Surrogate-model predictions

At the estimated HSE06 level, the nitrogen–calcium complex (N<sub>i</sub>–Ca<sub>Hf</sub>) in monoclinic HfO<sub>2</sub> (remark: shallow levels aren't counted) shows a (0/−) defect level above the top of the valence band of 2.5 eV.
At the ML-predicted HSE06 level, the vacancy–magnesium complex (V<sub>Zr</sub>–Mg<sub>Zr</sub>) in Hf1 O4 Zr1 (Pc, no. 7) (long-range-ordered alloy) (remark: shallow levels aren't counted) shows a (3−/4−) defect level above the top of the valence band of 2.09 eV.
At the ML-HSE06 level, the sodium–phosphorus complex (Na<sub>i</sub>–P<sub>C</sub>) in diamond (C) (remark: shallow levels aren't counted) shows a (2+/+) defect level above the top of the valence band of 3.24 eV.
According to ML-HSE06, F on O's site next to Se on O's site in hexagonal La2O3 (P-3m1) (remark: shallow levels aren't counted) has a (5+/3+) defect level above the top of the valence band of 0.82 eV.
According to ML-HSE06, the titanium–germanium complex (Ti<sub>Ga</sub>–Ge<sub>Ga</sub>) in Ga1 N1 (remark: shallow levels aren't counted) has a (2+/+) defect level above the top of the valence band of 2.37 eV.
According to ML-estimated HSE06, B on Mg's site next to interstitial Co in MgO (Fm-3m) (remark: shallow levels aren't counted) has a (−/2−) defect level above the top of the valence band of 6.19 eV.
According to ML-HSE06, the phosphorus–gallium complex (P<sub>Ti</sub>–Ga<sub>Ti</sub>) in rutile TiO<sub>2</sub> (P4<sub>2</sub>/mnm, no. 136) (remark: shallow levels aren't counted) has a (2+/0) defect level above the top of the valence band of 0.33 eV.
At the ML-estimated HSE06 level, Se on S's site next to Si on S's site in 2H-MoS2 (P63/mmc) (remark: shallow levels aren't counted) shows a (0/−) defect level above the top of the valence band of 0.8 eV.
According to ML-estimated HSE06, the vacancy–tungsten complex (V<sub>Ga</sub>–W<sub>Ga</sub>) in As1 Ga1 (remark: shallow levels aren't counted) has a (−/2−) defect level above the top of the valence band of 1.04 eV.
According to surrogate HSE06, the vacancy–potassium complex (V<sub>O</sub>–K<sub>Y</sub>) in cubic Y<sub>2</sub>O<sub>3</sub> (Ia-3, no. 206) (remark: shallow levels aren't counted) has a (2+/0) defect level above the top of the valence band of 0.71 eV.
According to estimated HSE06, the carbon–boron complex (C<sub>O</sub>–B<sub>Sn</sub>) in rutile SnO<sub>2</sub> (P4<sub>2</sub>/mnm, no. 136) (remark: shallow levels aren't counted) has a (5+/3+) defect level above the top of the valence band of 1.43 eV.
According to surrogate HSE06, the sulfur–lithium complex (S<sub>i</sub>–Li<sub>Zn</sub>) in cubic ZnS (remark: shallow levels aren't counted) has a (0/−) defect level above the top of the valence band of 1.06 eV.